Q: What does ML-DFT-r2SCAN give for Ni₂Sc (space group Fd-3m)?
A: The bulk modulus K is 155 GPa.

Task: estimate the ML-DFT-r2SCAN result for Au₃Ir on an a-SiO₂ substrate (remark: a learned potential made the glass).
Answer: unrelaxed interfacial separation energy per unit area 0.10 J m⁻²